ML-r2SCAN+rVV10 predicts that amorphous Zr-Y-Al-O-N (cation ratio Zr:Y:Al = 57:28:15, N/(N+O) = 0.11) (remark: a learned potential made the glass) has an average bond length d_avg of 2.157 Å.
ML-r2SCAN+rVV10 gives amorphous Si-B-P-O-N (cation ratio Si:B:P = 58:34:8, N/(N+O) = 0.62) (remark: a learned potential made the glass) an average bond length d_avg of 1.624 Å.
ML-r2SCAN+rVV10 gives W–Si–P glass (75 at.% W, 11 at.% Si and 14 at.% P) (remark: a learned potential made the glass) an average bond length d_avg of 2.792 Å.
ML-r2SCAN+rVV10 predicts that amorphous BBiTiOx (B:Bi:Ti = 41:35:24) (remark: a learned potential made the glass) has an average bond length d_avg of 1.965 Å.
ML-r2SCAN+rVV10 gives amorphous As–Sb–Te (25 at.% As, 33 at.% Sb and 42 at.% Te) (remark: a learned potential made the glass) an average bond length d_avg of 2.784 Å.
ML-r2SCAN+rVV10 predicts that amorphous Si79N21 at 2.279 g/cm³ (remark: a learned potential made the glass) has an average bond length d_avg of 2.179 Å.
ML-r2SCAN+rVV10 gives amorphous Ge–Sb–Te–S (10 at.% Ge, 13 at.% Sb, 58 at.% Te and 19 at.% S) (remark: a learned potential made the glass) an average bond length d_avg of 2.663 Å.
ML-r2SCAN+rVV10 predicts that amorphous Si6Te69Se25 (remark: a learned potential made the glass) has an average bond length d_avg of 2.669 Å.
ML-r2SCAN+rVV10 gives amorphous Ge–Sb–Se (23 at.% Ge, 46 at.% Sb and 31 at.% Se) (remark: a learned potential made the glass) an average bond length d_avg of 2.675 Å.
ML-r2SCAN+rVV10 gives amorphous Ge–Te–Se (9 at.% Ge, 29 at.% Te and 62 at.% Se) (remark: a learned potential made the glass) an average bond length d_avg of 2.504 Å.
ML-r2SCAN+rVV10 predicts that amorphous As15Te57S28 (remark: a learned potential made the glass) has an average bond length d_avg of 2.584 Å.
ML-r2SCAN+rVV10 predicts that amorphous Ga–Si–Te–Se (55 at.% Ga, 17 at.% Si, 15 at.% Te and 13 at.% Se) (remark: a learned potential made the glass) has an average bond length d_avg of 2.515 Å.
ML-r2SCAN+rVV10 predicts that amorphous Ge18As26Se52Te4 (remark: a learned potential made the glass) has an average bond length d_avg of 2.427 Å.
ML-r2SCAN+rVV10 predicts that amorphous SiZrAlOx (Si:Zr:Al = 41:34:25) (remark: a learned potential made the glass) has an average bond length d_avg of 1.875 Å.
ML-r2SCAN+rVV10 gives amorphous Al–Ge–Te–S (24 at.% Al, 25 at.% Ge, 9 at.% Te and 42 at.% S) (remark: a learned potential made the glass) an average bond length d_avg of 2.339 Å.
ML-r2SCAN+rVV10 predicts that amorphous Si-B-Ge-O-N (cation ratio Si:B:Ge = 38:36:26, N/(N+O) = 0.29) (remark: a learned potential made the glass) has an average bond length d_avg of 1.638 Å.